ML-RPBE predicts that the (10-10) surface of Mg2HgSe2 (P3c1) has an E_ads of CO (RPBE) of -0.23 eV.
an ML model of the study of adsorption in HSE06+D4 (starting from r²SCAN's structures) gives the rhombohedral Nb2Cu2B (01-12) surface (R-3m, rhombohedral) a ΔE_ads of H (HSE06-D4) of -1.14 eV.
ML-RPBE gives the monoclinic Nb2V3Si4 (010) surface (P2_1/c, monoclinic) an E_ads of OH (RPBE) of -1.21 eV.
ML-r2SCAN predicts that the orthorhombic NbNiB3 (131) surface (Cmcm, orthorhombic) has an E_ads of NH3 (r2SCAN) of -1.24 eV.
ML-RPBE predicts that the orthorhombic ordered Si0.25Ge0.75 (010) surface (Cmcm, orthorhombic) has a ΔE_O (RPBE) of 0.18 eV.
an ML model of the study of adsorption in HSE06+D4 (starting from r²SCAN's structures) gives the orthorhombic ordered K0.5Li0.5O (001) surface (Pmmn, orthorhombic) a ΔE_ads of F (HSE06-D4) of 0.31 eV.
ML-RPBE predicts that the monoclinic PtPTe (010) surface (C2/m, monoclinic) has a ΔE_H (RPBE) of -0.08 eV.
an ML model of the study of adsorption in HSE06 (starting from r²SCAN's structures) predicts that the monoclinic Ti2Nb2Ag7Sn3 (101) surface (C2/m, monoclinic) has an adsorption energy E_ads of H at the HSE06 level of -0.76 eV.
ML-r2SCAN gives the orthorhombic WCoSi (010) surface (Pma2, orthorhombic) an energy of hydrogen adsorption with the regularized-restored SCAN (r²SCAN) functional of -0.94 eV.
ML-r2SCAN gives the cubic Fe2Zn3Si (111) surface (Fd-3m, cubic) an energy of nitrogen adsorption with the regularized-restored SCAN (r²SCAN) functional of -0.41 eV.
an ML model of the study of adsorption in HSE06+D4 (starting from r²SCAN's structures) predicts that the triclinic HfTi4SbC2 (001) surface (P1, triclinic) has a ΔE_ads of H (HSE06-D4) of -1.47 eV.
ML-RPBE gives the (010) surface of Pd2TlSb3 (Fmm2) an E_ads of HCOO (RPBE) of -0.44 eV.
ML-RPBE predicts that the (001) surface of KAg6Se2 (P4/mmm) has an E_ads of OH (RPBE) of 0.58 eV.
an ML model of the study of adsorption in HSE06 (starting from r²SCAN's structures) predicts that the monoclinic Sc3PtSn3 (100) surface (C2/m, monoclinic) has an E_ads of CH3 (HSE06) of 0.34 eV.
ML-BEEF-vdW, on RPBE's structures gives the monoclinic Mn2PdBi2 (100) surface (P2/m, monoclinic) a ΔE_CH3* (BEEF-vdW) of 1.03 eV.
ML-RPBE gives the monoclinic KHf5Se8 (20-3) surface (C2/m, monoclinic) a ΔE_O (RPBE) of -1.56 eV.
an ML model of the study of adsorption in HSE06+D4 (starting from r²SCAN's structures) predicts that the trigonal SrSi2 (11-20) surface (P-3m1, trigonal) has a HSE06-D4 adsorption energy of CO of -0.83 eV.
ML-r2SCAN gives the (021) surface of Ti6Ga2Ge9P (Amm2) an energy of hydrogen adsorption with the regularized-restored SCAN (r²SCAN) functional of -0.18 eV.
ML-r2SCAN gives the (010) surface of Ho2Cu2As (Cmmm) an E_ads of OH (r2SCAN) of -2.08 eV.
ML-RPBE gives the hexagonal SrIn2P2 (10-10) surface (P6_3/mmc, hexagonal) a ΔE_S (RPBE) of -0.60 eV.
ML-RPBE gives the orthorhombic Ra2Pt2Ag (010) surface (Immm, orthorhombic) a ΔE_H (RPBE) of -0.34 eV.
ML-RPBE gives the (110) surface of FeNi6Au (P4/mmm) a ΔE_H (RPBE) of -0.43 eV.
an ML model of the study of adsorption in HSE06 (starting from r²SCAN's structures) predicts that the orthorhombic Hf4AsPb7C4 (011) surface (Cmcm, orthorhombic) has an adsorption energy E_ads of H at the HSE06 level of -0.22 eV.
ML-r2SCAN gives the (101) surface of TiCo2IrRh2 (P4/mmm) an energy of hydrogen adsorption with the regularized-restored SCAN (r²SCAN) functional of -0.79 eV.
ML-RPBE predicts that the monoclinic YIr3B (110) surface (Cm, monoclinic) has a ΔE_H (RPBE) of -0.89 eV.
ML-r2SCAN predicts that the tetragonal MgPd4Au4 (112) surface (I4/mmm, tetragonal) has an E_ads of OOH (r2SCAN) of 3.41 eV.
ML-RPBE predicts that the cubic CaTh3CN3 (100) surface (Pm-3m, cubic) has an E_ads of CO (RPBE) of -1.48 eV.
ML-RPBE predicts that the hexagonal PuLuB4 (10-12) surface (P6/mmm, hexagonal) has a ΔE_N (RPBE) of -1.57 eV.
ML-r2SCAN predicts that the (111) surface of IrIn (C2/m) has an energy of fluorine adsorption with the regularized-restored SCAN (r²SCAN) functional of -0.41 eV.
ML-RPBE predicts that the orthorhombic Cu2GeSSe2 (312) surface (Imm2, orthorhombic) has a ΔE_O (RPBE) of 1.62 eV.
ML-r2SCAN predicts that the trigonal TiVCAs (01-12) surface (P-3m1, trigonal) has an energy of hydrogen adsorption with the regularized-restored SCAN (r²SCAN) functional of -0.40 eV.
an ML model of the study of adsorption in HSE06+D4 (starting from r²SCAN's structures) gives the (110) surface of CaNi5Ge3 (P4/mbm) a ΔE_ads of S (HSE06-D4) of -2.35 eV.